Q: What does ML-r²SCAN+U and HSE06 give for Mg3V12Fe4O33 (space group P212121)?
A: The highest polar longitudinal optical phonon frequency is 931 1/cm.

Q: What does ML-r2SCAN give for NaSr2IO6 (space group P4/mmm)?
A: The highest polar longitudinal optical phonon frequency is 780 1/cm.

Task: estimate the ML-r2SCAN result for Al14As6C9N20 (space group Pc).
Answer: highest polar longitudinal optical phonon frequency 2131 1/cm

Task: estimate the ML-r²SCAN+rVV10 and r²SCAN result for Tl2PbZrS4 (space group C2/c).
Answer: highest polar longitudinal optical phonon frequency 313 1/cm

Q: What does ML-r²SCAN and r²SCAN+rVV10 give for LiBeInTe3 (space group P-4)?
A: The highest polar longitudinal optical phonon frequency is 465 1/cm.

Task: estimate the ML-r²SCAN+U and HSE06 result for magnesium silicon nitride (space group P21/m).
Answer: highest polar longitudinal optical phonon frequency 1103 1/cm

Task: estimate the ML-r2SCAN result for BaGaBO4 (space group C2).
Answer: highest polar longitudinal optical phonon frequency 1198 1/cm

Q: What does ML-r2SCAN give for MgIn2GeN4 (space group Pmn21)?
A: The highest polar longitudinal optical phonon frequency is 729 1/cm.